These calculated values have been blurred a little, so none is exact

Compound & Space group & Case & Functional & Remark & Result \\
\hline
crystalline InGaZnO4, with Ga and Zn ordered in rows & - & complex of Zn at a Ga site and substitutional Zn on the Ga sublattice & approximate HSE06 & - & position of the 0/-1 level above the VBM 0.24 eV \\
silicon & - & Pt at a site normally held by Si immediately neighbouring one Ga atom in place of a host Si atom & approximate HSE06 & - & binding energy of the pair in charge state +1 1.2 eV \\
hexagonal BN & - & complex of a C_N substitution and a V_B vacancy & approximate HSE06 & C_N–v_B(+2) can rearrange into a lower defect; C_N–v_B can rearrange into a lower defect; v_B can rearrange into a lower defect & binding energy (Fermi level at the valence band's top) 7.01 eV \\
BeO & P63mc & interstitial Cu diffusion, wurtzite, charge 0, unpaired electrons: 1 & approximate HSE06 & - & migration enthalpy (within the (0 0 1) plane) 1.39 eV \\
corundum (Al2O3) & - & Si_Al substitution next to a Ti_Al substitution & approximate HSE06 & - & binding energy (positive if they attract) (Si_Al(+1) + Ti_Al(-1) → Si_Al–Ti_Al(0)) 0.61 eV \\
ZnTe & F-43m & P_Te-P_Te pair & approximate HSE06 & - & binding energy of the complex formed via P_Te(-1) + P_Te(-1) + 2 h⁺ → P_Te–P_Te(0) 0.32 eV \\
cubic Sc2O3 & - & Zr on the Sc sublattice adjacent to substitutional N on the O site & approximate HSE06 & - & binding energy, neutral complex from neutral partners 3.26 eV \\
α-quartz SiO2 & - & Na interstitial beside substitutional C on the O sublattice & approximate HSE06 & - & complex binding energy for total charge -1 2.93 eV \\
MgO & - & F(i)^-1, rock-salt & approximate r2SCAN & - & migration energy (in all three dimensions) 0.78 eV \\
zinc-blende InP & - & S on P's site next to Se on P's site & approximate HSE06 & - & binding energy at E_F = mid-gap 0.2 eV \\
SnO2 & P42/mnm & interstitially diffusing B, q = +3, rutile & approximate r2SCAN & - & kinetic barrier to long-range diffusion (along [0 0 1]) 0.7 eV \\
monoclinic HfO2 & - & vacancy of Hf next to a vacancy of O & approximate HSE06 & the host may rearrange around v_Hf–v_O(+2); a lower state of v_Hf–v_O(+2) may be missing; v_Hf(+1) can rearrange into a lower defect; the host may rearrange around v_Hf(+1); a lower state of v_Hf(+1) may be missing & complex binding energy with E_F at the host's own trapped hole's level -0.2 eV \\